Machine-learning estimates, not calculations

Y₅Ge₃ (0001)/CaMg₂Sb₂ (0001) interface | ML-r2SCAN+rVV10 (remark: this method failed a lab check: work of separation) | ideal work of separation (W_sep) 2 J/m^2
Hf₂N₂S (0001)/Pd₃P₂S₈ (0001) interface | ML-r2SCAN+rVV10 | ideal work of separation (W_sep) 0.2 J/m^2
CaAg (010)/Co₂MnSi (211) interface | ML-r2SCAN+rVV10 | ideal work of separation (W_sep) 2.5 J/m^2
Pm-3m CuAu3(100) on Fm-3m BaS(100) | ML-r2SCAN+rVV10 (remark: this method failed a lab check: work of separation) | ideal work of separation (W_sep) 1 J/m^2